Machine-learning estimates, not calculations

crystal  symmetry  system  functional  remark  result
α-quartz SiO2  -  Y on Si's site next to Y on Si's site  ML-estimated HSE06  shallow levels aren't counted  charge transition level (-1/-2) below the conduction band minimum 4.13 eV
HfZrO4  Pc  Mg substituting for Hf paired with a missing Zr atom, an ordered alloy  ML-estimated HSE06  shallow levels aren't counted  distance of the -3/-4 level below the conduction band 3.48 eV
InGaZnO4  P2/m  substitutional Be on the Ga sublattice paired with Fe at an In site, an ordered alloy  ML-HSE06  shallow levels aren't counted  CBM-referenced depth of ε(0/-1) 2.03 eV
bixbyite In2O3  Ia-3  Hf-on-In substitution with C at an interstitial site as its nearest neighbour  surrogate HSE06  shallow levels aren't counted  +3/+1 thermodynamic level below the CBM 0.62 eV
hexagonal La2O3  -  Cu on La's site next to interstitial H  ML-predicted HSE06  shallow levels aren't counted  energy of the 0/-1 transition below the conduction band bottom 3.62 eV
anatase TiO2  I41/amd  first-neighbour pair formed by K at an interstitial site and the As_O substitutional defect  ML-predicted HSE06  shallow levels aren't counted  +6/+4 thermodynamic level below the CBM 1.42 eV
monoclinic ZrO2  P21/c  interstitial Ni next to interstitial O  ML-estimated HSE06  shallow levels aren't counted  +3/+2 transition level relative to the CBM (downward) 4.4 eV
cubic BAs  -  Fe in place of one B atom paired with a K atom at an interstitial site  ML-estimated HSE06  shallow levels aren't counted  +2/0 thermodynamic level below the CBM 1.6 eV
β-Ga2O3  -  one Ta atom in place of a host Ga atom and Te occupying one O site on neighbouring sites  surrogate HSE06  shallow levels aren't counted  +1/0 level below the conduction band minimum 0.54 eV
cubic Y2O3  Ia-3  nearest-neighbor pair of substitutional Zn on the Y sublattice and Cu substituting for Y  ML-HSE06  shallow levels aren't counted  energy of the -1/-2 transition below the conduction band bottom 3.76 eV
θ-Al2O3  -  As on O's site next to interstitial H  ML-estimated HSE06  shallow levels aren't counted  E_C − ε(+4/+2) 6.01 eV
wurtzite GaN  -  Cd replacing a Ga atom next to Zn substituting for Ga  ML-predicted HSE06  shallow levels aren't counted  ε(+1/0) measured down from the conduction band edge 3.12 eV
diamond cubic Si  Fd-3m  Ag on Si's site next to interstitial Mn  ML-estimated HSE06  shallow levels aren't counted  CBM-referenced depth of ε(0/-1) 0.17 eV
HfO2  Pca21  first-neighbour pair formed by the In_Hf substitutional defect and the Fe interstitial  estimated HSE06  shallow levels aren't counted  -1/-3 level below the conduction band minimum 0.6 eV
rutile SnO2  P42/mnm  Cd in place of one Sn atom next to the O vacancy  ML-predicted HSE06  shallow levels aren't counted  +2/+1 level below the conduction band minimum 2.72 eV